Estimates for ideal, clean interfaces

We ran ML-r2SCAN+rVV10 on tetragonal FePt (100) on top of hexagonal WC (11-20) and found that its work of separation is 4.58 J/m². When tetragonal Nb4N5 (100) on top of cubic Mo (100) is calculated with ML-r2SCAN+rVV10, the work of separation is 3.78 J/m². We ran ML-r2SCAN+rVV10 on Zn(0001) on AlPO4(10−12) (berlinite structure) (remark: this method failed a lab check: a work of adhesion's change between two substrates) and found that its work of separation is 0.28 J/m². When Ce (111) on Nb2O5 (110) is calculated with ML-r2SCAN+rVV10 (remark: this method failed a lab check: a work of adhesion's change between two substrates), the work of separation is 2.66 J/m². When orthorhombic W2C (111) on top of monoclinic GdTaO4 (11-1) is calculated with ML-r2SCAN+rVV10 (remark: this method failed a lab check: work of separation), the work of separation is 2.33 J/m². When hexagonal Zr (10-11) on top of orthorhombic Ag2SO4 (001) is calculated with ML-r2SCAN+rVV10 (remark: this method failed a lab check: work of separation), the work of separation is 3.68 J/m². When hexagonal Ti (0001) on top of trigonal SrZn2P2 (0001) is calculated with ML-r2SCAN+rVV10 (remark: this method failed a lab check: work of separation), the work of separation is 2.62 J/m². We ran ML-r2SCAN+rVV10 on rhombohedral Ca2Pt3O8 (0001) on top of orthorhombic Na2PtO2 (011) and found that its work of separation is 1.47 J/m². We ran ML-r2SCAN+rVV10 on Pm-3m YB6(111) on I4/m Ti5Te4(100) and found that its work of separation is 0.61 J/m². When cubic TaC (100) on top of cubic FeNi3 (100) is calculated with ML-r2SCAN+rVV10, the work of separation is 3.3 J/m². When cubic ZrB12 (100) on top of tetragonal CaGeN2 (001) is calculated with ML-r2SCAN+rVV10 (remark: this method failed a lab check: work of separation), the work of separation is 3.25 J/m². When orthorhombic Bi2SiO5 (100) on top of monoclinic InGa3N4 (010) [wurtzite (11-20)] is calculated with ML-r2SCAN+rVV10, the work of separation is 2.61 J/m². When Pb (001) on Ti-terminated Ti5Si3 (10−11) is calculated with ML-r2SCAN+rVV10 (remark: this method has passed no lab check, and failed one on pairs that react), the work of separation is 1.91 J/m². We ran ML-r2SCAN+rVV10 on monoclinic HfS3 (001) on top of rhombohedral Cr2O3 (01-12) and found that its work of separation is 0.41 J/m². When Zr(0001) on VSi-ended V3Si(001) (A15 structure) is calculated with ML-r2SCAN+rVV10 (remark: this method has passed no lab check, and failed one on pairs that react), the work of separation is 4.23 J/m². When cubic Tl2PtCl6 (111) on top of cubic BeS (111)A is calculated with ML-r2SCAN+rVV10, the work of separation is 0.7 J/m². When orthorhombic VB (001) on top of monoclinic Ni3Sn4 (20-1) is calculated with ML-r2SCAN+rVV10, the work of separation is 3.41 J/m². We ran ML-r2SCAN+rVV10 on cubic SrMg (100) on top of orthorhombic CuTe (001) and found that its work of separation is 1.62 J/m². When I4/mcm TiSb2(112) on I4/mmm TiAl3(101) is calculated with ML-r2SCAN+rVV10, the work of separation is 2.35 J/m². When tetragonal TiAlN2 (001) [rock salt (100)] on top of trigonal SrMg2Sb2 (0001) is calculated with ML-r2SCAN+rVV10 (remark: this method failed a lab check: work of separation), the work of separation is 1.07 J/m². We ran ML-r2SCAN+rVV10 on Fm-3m HoAs(100) on Immm LiC(011) (remark: this method failed a lab check: work of separation) and found that its work of separation is 0.53 J/m². When cubic Si (100) on top of rhombohedral NaRhO2 (10-14) is calculated with ML-r2SCAN+rVV10, the work of separation is 2.28 J/m². When tetragonal Zr3GeO8 (001) on top of tetragonal Sr4P2O (001) is calculated with ML-r2SCAN+rVV10, the work of separation is 1.26 J/m². We ran ML-r2SCAN+rVV10 on C2/m NbTe2(20-1) on Pmn21 Cu2CdSiS4(010) (remark: this method failed a lab check: work of separation) and found that its work of separation is 0.36 J/m². We ran ML-r2SCAN+rVV10 on cubic YPt2 (100) on top of tetragonal SrGa4 (112) and found that its work of separation is 2.33 J/m². We ran ML-r2SCAN+rVV10 on tetragonal Ti2N (111) on top of trigonal La2O2Se (0001) (remark: this method failed a lab check: work of separation) and found that its work of separation is 1.65 J/m². We ran ML-r2SCAN+rVV10 on V (110) on N-terminated Ti3AlN (111) (remark: this method has passed no lab check, and failed one on pairs that react) and found that its work of separation is 5.06 J/m². We ran ML-r2SCAN+rVV10 on hexagonal Tb (0001) on top of hexagonal BN (0001) (remark: this method failed a lab check: work of separation) and found that its work of separation is 0.71 J/m². We ran ML-r2SCAN+rVV10 on orthorhombic NiSb2 (010) on top of rhombohedral TlSbTe2 (11-20) (remark: this method failed a lab check: work of separation) and found that its work of separation is 0.52 J/m². When orthorhombic Ti6Ge5 (010) on top of monoclinic BiVO4 (010) is calculated with ML-r2SCAN+rVV10 (remark: this method failed a lab check: work of separation), the work of separation is 1.68 J/m². When rhombohedral Ag3AsS3 (11-20) on top of cubic LiI (100) is calculated with ML-r2SCAN+rVV10, the work of separation is 0.35 J/m². When rhombohedral NaTmS2 (0001) on top of monoclinic ScTaO4 (110) is calculated with ML-r2SCAN+rVV10, the work of separation is 0.56 J/m².